| crystal | method | remark | ΔEv (film relative to the substrate) [eV] |
|---|---|---|---|
| GeSe(100)/hexagonal CdS(11-20) junction | ML-r²SCAN+rVV10 with HSE06 band edges | - | 1.40 |
| SnSb2Te4(0001)/Rb2S3(110) junction | ML-r²SCAN+rVV10 with HSE06 band edges | - | 0.24 |
| trigonal Si3N4(10-10)/LiRhO2(10-14) junction | ML-r²SCAN+rVV10 with HSE06 band edges | - | -0.26 |
| Bi2Al4O9(001)/SrV2O6(101) junction | ML-r²SCAN+rVV10 with HSE06 band edges | - | 1.44 |
| rhombohedral BaTiO3(11-20)/TaON(100) junction | ML-r²SCAN+rVV10 with HSE06 band edges | - | -1.22 |
| Ag3PO4(110)/GeS(001) junction | ML-r²SCAN+rVV10 with HSE06 band edges | - | -1.04 |
| P63/mmc CaIn2P2(10-12) on Fm-3m CaO(100), fit 2 | ML-r²SCAN+rVV10 with HSE06 band edges | - | 3.09 |
| LaOCl(001)/Si(111) junction, coincidence cell 3 | ML-r²SCAN+rVV10 with HSE06 band edges | - | -3.23 |
| YNiSb(110)/HfS3(001) junction | ML-r²SCAN+rVV10 with HSE06 band edges | - | 1.45 |
| AlSb(111)B/CaHCl(001) junction | ML-r²SCAN+rVV10 with HSE06 band edges | - | 2.92 |
| RbHoSe2(0001)/Ba3V2O8(0001) junction | ML-r²SCAN+rVV10 with HSE06 band edges | 4f levels left out | 2.75 |
| P21/c Pb2O3(100) on Cm AlGa3N4(010) [wurtzite (11-20)] | ML-r²SCAN+rVV10 with HSE06 band edges | - | -0.13 |
| PrOI(001)/PbS(110) junction | ML-r²SCAN+rVV10 with HSE06 band edges | 4f levels left out | -2.41 |
| GdNbO4(010)/BaSnO3(100) junction | ML-r²SCAN+rVV10 with HSE06 band edges | 4f levels left out | -0.99 |
| XeIF7(001)/TaON(100) junction | ML-r²SCAN+rVV10 with HSE06 band edges | - | -2.82 |
| hexagonal ZnS(0001)A [4H polytype]/SrF2(111) junction | ML-r²SCAN+rVV10 with HSE06 band edges | - | 3.54 |
| BaO(100)/AgGaS2(101) junction | ML-r²SCAN+rVV10 with HSE06 band edges | - | 0.39 |
| rhombohedral CuAlO2(01-12)/ZnSnAs2(110) junction, coincidence cell 2 | ML-r²SCAN+rVV10 with HSE06 band edges | - | -1.07 |
| P-3m1 CaMg2Bi2(0001) on F-43m InP(111)A, fit 2 | ML-r²SCAN+rVV10 with HSE06 band edges | - | 1.06 |
| LuTaO4(010)/Gd2Ti2O7(100) junction | ML-r²SCAN+rVV10 with HSE06 band edges | 4f levels left out | 0.11 |
| BeSiN2(010)/BaSiO3(001) junction | ML-r²SCAN+rVV10 with HSE06 band edges | - | 1.80 |
| InSe(0001) [P-6m2]/SnSe(100) [Pnma] junction | ML-r²SCAN+rVV10 with HSE06 band edges | - | -0.92 |
| Ag3AsS3(11-20)/Ag2BaGeS4(110) junction | ML-r²SCAN+rVV10 with HSE06 band edges | - | -0.12 |
| Ba2BiSbO6(01-12)/hexagonal BN(0001) junction, coincidence cell 2 | ML-r²SCAN+rVV10 with HSE06 band edges | - | 2.47 |
| PbS(100)/SrHCl(001) junction, coincidence cell 2 | ML-r²SCAN+rVV10 with HSE06 band edges | - | 2.43 |
| K2PdCl4(001)/FeGa3(111) junction | ML-r²SCAN+rVV10 with HSE06 band edges | - | -1.88 |
| hexagonal Si3N4(10-10)/Ba2Bi2O5(10-1) junction | ML-r²SCAN+rVV10 with HSE06 band edges | - | 0.09 |
| Sb2Te3(0001)/CdF2(110) junction | ML-r²SCAN+rVV10 with HSE06 band edges | - | 3.66 |
| Ar(100)/Ge(111) junction, coincidence cell 2 | ML-r²SCAN+rVV10 with HSE06 band edges | - | -6.17 |
| Fm-3m Xe(111) on P43212 ZnP2(001) | ML-r²SCAN+rVV10 with HSE06 band edges | - | -3.13 |
| SnS2(0001)/Tl2PtCl6(100) junction | ML-r²SCAN+rVV10 with HSE06 band edges | - | -0.45 |
| P4/nmm PbClF(001) on I-42d ZnGeP2(110) | ML-r²SCAN+rVV10 with HSE06 band edges | - | -2.60 |